Approximate values from a learned model (not first-principles results)

With ML-r²SCAN, we obtain for the (111) surface of LaV3Ge5Pd9 (space group P4/mmm) a work function Φ of 4.16 eV.

With ML-r²SCAN, we obtain for Al2TiO5 (space group #15) a predicted E_gap of 3.00 eV.

With ML-r²SCAN+rVV10, we obtain for Ge42Se26Te20S12 glass (remark: a learned potential made the glass) a formation energy of -0.09 eV/atom.

With ML-r²SCAN, we obtain for BaZn2O3 (space group #71) an isotopically pure average lattice thermal conductivity at 300 K (r2SCAN, BTE) of 4.2 W/(m K).

Calculations on Si0.61Al0.22Y0.17O1.31N0.33 glass with ML-r²SCAN+rVV10 (remark: a learned potential made the glass) yield a formation energy of -2.75 eV/atom.

With ML-r²SCAN+U, we obtain for a (120)-oriented surface of Li2MnGeO4 (space group #31) (from the bulk band edges) an ionisation energy of 5.18 eV.

Calculations on Ta7Se2S (space group #8) with ML-HSE yield a predicted E_gap of 0.00 eV.

Calculations on Tb2RhTi3 (space group R-3m) with ML-r²SCAN yield an electron-phonon resistivity at 300 K of 100 uOhm cm.

Calculations on PtIn2 on H-terminated diamond(001) with ML-r²SCAN with HSE06 band edges (remark: this method failed a lab check) yield an n-type barrier height of 4.91 eV.

Calculations on Al2O3-TiO2 glass (molar ratio 83.5:16.5) with ML-r²SCAN+rVV10 (remark: a learned potential made the glass) yield a formation energy of -3.23 eV/atom.

Calculations on La2O3-MgO-Nb2O5 glass (molar ratio 29.7:55.1:15.2) with ML-HSE (remark: a learned potential made the glass) yield a predicted band gap including tail states of 4.71 eV.

Calculations on In2HfF11 (space group #72) with ML-HSE yield a predicted E_gap of 2.32 eV.

With ML-r²SCAN and r²SCAN+rVV10, we obtain for KSi8As3 (space group #76) a low-frequency dielectric constant of 12.2.

With ML-r²SCANh, we obtain for CaAcNiO4 (space group I4mm) an E_f of -2.69 eV/atom.

Calculations on La2Cu3Au (space group #65) with ML-r²SCAN yield a shear modulus G of 18.3 GPa.

With ML-HSE, we obtain for Ba2BiF2 (space group #139) a predicted E_gap of 0.00 eV.

Calculations on a H interstitial in chalcopyrite-type CuPN2 with ML-r²SCAN with HSE06 band edges (remark: further charges may be stable) yield a (+1/0) CTL above the VBM of 1.96 eV.

With ML-HSE06 with spin–orbit coupling, we obtain for the interface of GaAs0.875P0.125 with In0.3125Ga0.6875As0.125P0.875 grown on GaAs(001) (remark: this method failed a lab check) a conduction band offset of In0.3125Ga0.6875As0.125P0.875 with respect to GaAs0.875P0.125 of 0.14 eV.

Calculations on the cubic CdO(100)/tetragonal Pb2ZrTiO6(110) [perovskite (100)] interface with ML-r²SCAN+rVV10 with HSE06 band edges yield a valence band offset of CdO with respect to Pb2ZrTiO6 of -0.48 eV.

Calculations on CaLa8Ru4 (space group #12) with ML-r²SCAN yield a compression modulus of 31.2 GPa.

With ML-r²SCAN with HSE06 band edges, we obtain for the InP(110)–YGa interface (remark: this method failed a lab check) an n-type barrier height of 0.13 eV.

With ML-r²SCAN+U+rVV10, we obtain for Cs4MnCl6 (space group #128) an electron band mass of 0.66 m₀.

With ML-r²SCAN, we obtain for the CdS(10-10)–ZrGe interface an areal energy density of the interface of -0.32 J m⁻².

With ML-HSE, we obtain for ZrNp2I3Cl2F4 (space group #150) a predicted E_gap of 0.84 eV.